Fe4Co15Ge8Rh5 (space group P4/mmm) was studied in ML-r²SCAN, where its shear modulus μ equals 90 GPa. CaPtAl₁₁ (space group R3) was studied in ML-r²SCAN, where its shear modulus μ equals 34.2 GPa. Within ML-r²SCAN, Sc6SiAs2Se3 (space group C2/m) is found to have a shear modulus μ of 58 GPa. Within ML-GGA-PBEsol, CaHf₆B₂CN₅ (space group Fmm2) is found to have a shear modulus μ of 175 GPa.